Learned estimates of DFT results (not calculations).

Pr2Ge2O7 in Fd-3m was studied in ML-r²SCAN+U and HSE06, where its ε(0) equals 18.3.

Within ML-r2SCAN meta-GGA, Tl₂HgF₈ in #12 is found to have an ε(0) of 11.2.

Within ML-r²SCAN, with HSE06's ε∞, Gd₃InO₆ in #148 is found to have an ε(0) of 12.6.

Bi₂ZrSnS₆ in #31 was studied in ML-r²SCAN and r²SCAN+rVV10, where its ε(0) equals 50.6.